crystal  method  remark  valence band discontinuity ΔEv (positive if higher in the film) [eV]
Pm-3m PbTiO3(110) on Fm-3m GeTe(110)  ML-r2SCAN+rVV10 with HSE06 band edges  -  -2.64
barium antimonate (10-11)/boron arsenide (110) interface  ML-r2SCAN+rVV10 with HSE06 band edges  -  -3.81
P21/c HfO2(10-1) on P-4m2 AlGaAs2(001) [zincblende (100)]  ML-r2SCAN+rVV10 with HSE06 band edges  -  -3.34
F-43m InSb(110) on R-3c Al2O3(01-12)  ML-r2SCAN+rVV10 with HSE06 band edges  -  3.82
gallium fluoride (10-14)/strontium cyanamide (11-20) interface  ML-r2SCAN+rVV10 with HSE06 band edges  -  -4.85
zinc telluride (100)/magnesium dititanate (001) interface  ML-r2SCAN+rVV10 with HSE06 band edges  -  3.02
lanthanum yttrium oxide (100)/lanthanum stannate (100) interface  ML-r2SCAN+rVV10 with HSE06 band edges  -  0.10
Gd3NbO7(100)/silver gallium selenide (101) interface  ML-r2SCAN+rVV10 with HSE06 band edges  4f levels left out  -2.15
P42/mnm SnO2(101) on Pnnm InS(101)  ML-r2SCAN+rVV10 with HSE06 band edges  -  -2.32
boron phosphide (110)/magnesium silicide (110) interface  ML-r2SCAN+rVV10 with HSE06 band edges  -  -0.27
P-4m2 AlInP2(100) [zincblende (110)] on R-3m Ba3V2O8(01-12)  ML-r2SCAN+rVV10 with HSE06 band edges  -  3.33
R-3m CuRhO2(01-12) on Pm-3m SrSnO3(100)  ML-r2SCAN+rVV10 with HSE06 band edges  -  1.54
SnF3(111)/lanthanum disilicate (001) interface  ML-r2SCAN+rVV10 with HSE06 band edges  -  0.45
CaCd2P2(0001)/IGZO(11-20) interface  ML-r2SCAN+rVV10 with HSE06 band edges  -  2.14
R-3 ZnSnF6(11-20) on R-3m NaN3(01-12)  ML-r2SCAN+rVV10 with HSE06 band edges  -  -4.04
magnesium germanium arsenide (110)/zinc chromite (111) interface  ML-r2SCAN+rVV10 with HSE06 band edges  -  1.60
lithium hydride (100)/monoclinic gallium oxide (100) interface  ML-r2SCAN+rVV10 with HSE06 band edges  -  2.02
Pa-3 RuS2(100) on Cmc21 SrBi2Ta2O9(100)  ML-r2SCAN+rVV10 with HSE06 band edges  -  1.56
barium hydride (100)/barium stannate (110) interface, fit 3  ML-r2SCAN+rVV10 with HSE06 band edges  -  1.58
strontium cyanamide (01-12)/rhombohedral germanium telluride (11-20) interface  ML-r2SCAN+rVV10 with HSE06 band edges  -  -1.99
rubidium oxide (100)/zinc hexafluorostannate (11-20) interface  ML-r2SCAN+rVV10 with HSE06 band edges  -  5.38
silver(III) oxide (010)/CaNb2O4(100) interface  ML-r2SCAN+rVV10 with HSE06 band edges  -  -1.23
AlGaN2(100) [wurtzite (11-20)]/barium telluride (100) interface  ML-r2SCAN+rVV10 with HSE06 band edges  -  -1.35
NaErS2(10-14)/dysprosium chloride (010) interface  ML-r2SCAN+rVV10 with HSE06 band edges  4f levels left out  2.91